Surrogate-model predictions

monoclinic HfO2 (space group P21/c), La on Hf's site next to interstitial Co / estimated HSE06 / Eb for La_Hf⁻ + Co_i⁰ -> (La_Hf–Co_i)⁻ (energy cost of separating the pair) 0.33 eV
monoclinic zirconium(IV) oxide, titanium-on-zirconium substitution neighboring interstitial copper / ML-HSE06 / Eb for EF = Ev + Eg/2 (energy cost of separating the pair) 0.39 eV
α-aluminum(III) oxide, barium-on-aluminum substitution neighboring a hafnium-on-aluminum substitution / ML-estimated HSE06 / Eb for EF = Ev + Eg/2 (energy cost of separating the pair) 0.9 eV
4H-carborundum, diffusion of silicon-site tungsten via silicon vacancies, q = -2 / estimated r2SCAN / migration barrier 3.85 eV